Estimates for ideal, clean interfaces

| compound | theory | remark | interfacial work of separation [J/m^2] |
|---|---|---|---|
| Hf5Ge3 (10-10) [P63/mcm] on top of CaHCl (001) [P4/nmm] | ML-predicted r2SCAN+rVV10 | this method failed a lab check: work of separation | 0.61 |